Rough figures, taken from calculations and perturbed at random.

Property: Em along [0 0 1]; system: interstitial Pd diffusion in disilicon dinitride oxide (Si2N2O) (#36, orthorhombic, q=+1, unpaired electrons: 1); approximate DFT (r2SCAN) value: about 0.61 eV.
If you need the (1+/2-) transition level below the conduction band for a complex of H in an interstitial position and an O vacancy in A-type lanthanum oxide (remark: the atom fills the vacancy), approximate hybrid DFT (HSE06) gives 0.31 eV.
When a complex of H in an interstitial position and a N antisite on the B site in h-boron nitride (#194) (remark: at or just beyond a band edge in HSE06) is treated with approximate hybrid DFT (HSE06), the (2+/1+) double donor level above the valence band is -0.55 eV.
Based on approximate hybrid DFT (HSE06), the pairing energy (positive = bound) for Fermi level in the middle of the gap for a complex of a Sn dopant on a Ga site and a Cl dopant on an O site in β-gallium oxide (#12) is estimated at about -0.6 eV.
For an As vacancy in zinc-blende aluminum arsenide (#216), we find the approximate hybrid DFT (HSE06) metastable (2+/1+) double donor level below the conduction band to be about 2.18 eV.
Entry for substitutional Se on Si site 4 (1 Ni, 2 Ge and 2 Si neighbors) in plane 2 of the amorphous Ni0.50(Si,Ge)0.50/Si0.5Ge0.5 interface (sample 4): approximate r2SCAN (VASP, relaxed) electron barrier height shift = about -0.44 eV.
Approximate r2SCAN (VASP, relaxed) puts the energy change on segregation from the bulk for the Si0.5Ge0.5/amorphous Ti0.50(Si,Ge)0.50 interface (sample 13) with Sn in place of Si at site 1 of layer 2 (neighboring atoms: 1 Ge and 3 Si) at 0.03 eV.
Modelling the InAs0.625Sb0.375–In0.0625Al0.25Ga0.6875Sb heterointerface, pseudomorphic on GaSb(001) (remark: a layer has next to no gap) with approximate HSE06+SOC, one finds that the valence band offset of InAs0.625Sb0.375 with respect to In0.0625Al0.25Ga0.6875Sb is about -0.41 eV.
For a Bi2Te2Se/MoS2 heterobilayer, approximate r2SCAN+rVV10 with HSE06 band edges gives the conduction band offset of Bi2Te2Se with respect to MoS2 as about -1.16 eV.
The value we adopt for the approximate DFT (r2SCAN) (1+/0) donor level above the valence band of a complex of a Ga dopant on a Zr site and a Ca dopant on a Zr site in baddeleyite (zirconia) (remark: the host may rearrange around Ca_Zr–Ga_Zr(+1); a lower state of Ca_Zr–Ga_Zr(+1) may be missing; the host may rearrange around Ca_Zr–Ga_Zr(0)) is about -1.4 eV.
If you need the energy at the As site in the seventh atomic layer of GaAs relative to the main interface site for Sb replacing As at the interface between AlAs and the GaAs(001) substrate (1.56×10¹⁴ per cm²), approximate DFT (r2SCAN) gives about 0.05 eV.
If you need the lowest site segregation energy ΔE_seg for Re in Au at 400 K, approximate DFT (r2SCAN) gives 0.2 eV.
For a complex of a Sn dopant on a Ga site and a N dopant on an O site in monoclinic gallium oxide, the pairing energy (positive = bound) for (N_O–Sn_Ga)•• formed from N_O• + Sn_Ga• expected from approximate DFT (r2SCAN) is -0.43 eV.
